Surrogate-model predictions

[ML-predicted HSE] 2H-WS₂, Mo_W-Al_W (remark: shallow levels aren't counted): transition level ε(2−/3−) measured from the VBM = 1.03 eV
[surrogate HSE] GaN, Beᵢ-Nb_Ga (remark: shallow levels aren't counted): transition level ε(4+/3+) measured from the VBM = 1.22 eV
[ML-HSE] bixbyite In2O3 (space group Ia-3), Ba on In's site next to Si on In's site (remark: shallow levels aren't counted): transition level ε(2+/+) measured from the VBM = 0.4 eV
[surrogate HSE] Si, Hᵢ-Ni_Si (remark: shallow levels aren't counted): transition level ε(+/0) measured from the VBM = 0.35 eV
[ML-estimated HSE] ferroelectric orthorhombic HfO₂, Nb_Hf-Fe_Hf (remark: shallow levels aren't counted): transition level ε(3−/4−) measured from the VBM = 5.85 eV
[ML-predicted HSE] monoclinic HfZrO₄ (space group Pc, No. 7), S_O-N_O, long-range-ordered alloy (remark: shallow levels aren't counted): transition level ε(3+/+) measured from the VBM = 2.01 eV
[ML-HSE] α-Al₂O₃ (space group R-3c, No. 167), Re_Al-Ge_Al (remark: shallow levels aren't counted): transition level ε(4+/3+) measured from the VBM = 0.66 eV
[estimated HSE] ZnO, Mnᵢ-N_O (remark: shallow levels aren't counted): transition level ε(2+/+) measured from the VBM = 1.29 eV
[ML-HSE] monoclinic ZrO2 (space group P21/c), Sn on Zr's site next to a vacancy of O (remark: shallow levels aren't counted): transition level ε(0/2−) measured from the VBM = 4.61 eV
[surrogate HSE] HfSiO4 (space group I41/amd), I on O's site next to Zr on Si's site (remark: shallow levels aren't counted): transition level ε(4+/3+) measured from the VBM = 0.16 eV
[ML-predicted HSE] α-quartz SiO₂, P_Si-P_O (remark: shallow levels aren't counted): transition level ε(3+/2+) measured from the VBM = 0.35 eV
[ML-predicted HSE] BN (space group F-43m), Se on N's site next to interstitial Na (remark: shallow levels aren't counted): acceptor ionization energy (0/−) = 5.71 eV
[surrogate HSE] rutile GeO₂ (space group P4₂/mnm, No. 136), Naᵢ-P_Ge (remark: shallow levels aren't counted): transition level ε(2+/0) measured from the VBM = 3.09 eV
[ML-HSE] wurtzite AlN (space group P63mc), interstitial H next to interstitial N (remark: shallow levels aren't counted): transition level ε(0/2−) measured from the VBM = 4.27 eV
[surrogate HSE] CdTe, Y_Cd-Si_Te (remark: shallow levels aren't counted): transition level ε(+/−) measured from the VBM = 0.44 eV
[ML-HSE] InGaZnO4 (space group P2/m), As on O's site next to Mg on In's site, an ordered alloy (remark: shallow levels aren't counted): transition level ε(4+/2+) measured from the VBM = 1.27 eV
[ML-predicted HSE] MgO, Ge_Mg-Fe_Mg (remark: shallow levels aren't counted): transition level ε(3+/2+) measured from the VBM = 2.49 eV
[estimated HSE] rutile SnO2 (space group P42/mnm), Se on O's site next to Te on O's site (remark: shallow levels aren't counted): transition level ε(6+/4+) measured from the VBM = 0.36 eV
[ML-estimated HSE] rhombohedral LaAlO₃, Nᵢ-Na_Al (remark: shallow levels aren't counted): transition level ε(2+/+) measured from the VBM = 0.68 eV